Machine-learning estimates, not calculations

Crystal, Theory, Remark, Work of interfacial separation [J/m²]
PrHg(110) [Pm3̄m] on top of PbSe(110) [Fm3̄m], ML-r2SCAN+rVV10, this method failed a lab check: work of separation, 1.32
Ho(101̄0) [P6₃/mmc] on top of BaO₂(110) [I4/mmm], ML-r2SCAN+rVV10, this method failed a lab check: work of separation, 4.34